Machine-learning estimates, not calculations

Pm-3m HoMg(110) on Pnma YF3(111) was studied in surrogate r2SCAN+rVV10 (remark: this method failed a lab check: work of separation), where its separation work equals 1.18 J m⁻². YSi2(11-20) (P6/mmm) on top of Ni3C(11-23) (R-3c) was studied in surrogate r2SCAN+rVV10, where its separation work equals 3.26 J m⁻². Ti(10-11) (P6_3/mmc) on top of Ta(110) (Im-3m) was studied in surrogate r2SCAN+rVV10, where its separation work equals 4.61 J m⁻². Within surrogate r2SCAN+rVV10, Sc2Te3(001) (Fddd) on top of SrZrO3(110) (Pm-3m) is found to have a separation work of 1.42 J m⁻². Within surrogate r2SCAN+rVV10, RhSi(111) (P2_13) on top of CuTe(001) (Pmmn) is found to have a separation work of 1.3 J m⁻². Ni3Se2(10-11) (R32) on top of MoSi2(001) (I4/mmm) was studied in surrogate r2SCAN+rVV10, where its separation work equals 1.86 J m⁻². Zr5Te4(110) (I4/m) on top of PdHg(101) (P4/mmm) was studied in surrogate r2SCAN+rVV10, where its separation work equals 1.36 J m⁻². CaSnO3(01-12) (R-3) on top of CuBS2(101) (I-42d) was studied in surrogate r2SCAN+rVV10, where its separation work equals 0.85 J m⁻². ZrSi(111) (Cmcm) on top of Cr(100) (Im-3m) was studied in surrogate r2SCAN+rVV10, where its separation work equals 2.53 J m⁻². Within surrogate r2SCAN+rVV10, AlB2(0001) (P6/mmm) on top of AgAlS2(103) (I-42d) (remark: this method failed a lab check: work of separation) is found to have a separation work of 1.05 J m⁻². LuRh2(110) (Fd-3m) on top of YIr2(110) (Fd-3m) was studied in surrogate r2SCAN+rVV10, where its separation work equals 5 J m⁻². Cu3Al(100) (Pmmn) on top of W2C(010) (Pbcn) was studied in surrogate r2SCAN+rVV10, where its separation work equals 4 J m⁻².